Estimates, from a fitted model

Columns: ML-estimated shear modulus [GPa]; ML-estimated melting point T_m [K]; ML-estimated highest phonon frequency [cm-1]; ML-estimated polycrystalline Young's modulus [GPa]
Fe2.8424Co0.1496O4 64 1672 645 175
Fe0.85Co0.15Ge2 75 1122 299 187
Cr2TiMg 52 1430 339 132
Al0.76Sn0.04Co6.32W0.88 100 1539 313 262
P2.4Sn1.6 31 876 359 75
Li2S4SiSr 25 1449 560 61
Ba2La2NiSe2O12 44 1666 826 112
V0.85Ni0.15C0.994 150 2307 821 366
ZnZrNi2Sb2 49 1375 242 128
AsO5Ta 47 1613 1037 118
Mn3Ir7 150 2141 233 387
In0.12Al0.68Co6.32W0.88 100 1508 315 252
MoSF4 7.5 411 772 19.0
CeMg2Ga 28 1110 255 70
AlSiNi6C4 69 1444 788 183
Y2CdGe2 53 1760 232 131
CaMnO6Ti2 (No. 15) 80 1772 763 205
SrGd2Fe2O7 73 2010 680 186
CrNbV (No. 229) 59 2008 350 160
AlRh3F12 39 989 646 91
Ba0.92Ni4Sb3Sn9 40 1048 209 106
Nb0.6Ta1.4O5 73 2019 982 190
Ni6Sn5 56 1226 272 153
Sc0.97Y0.03N0.98 160 3166 439 389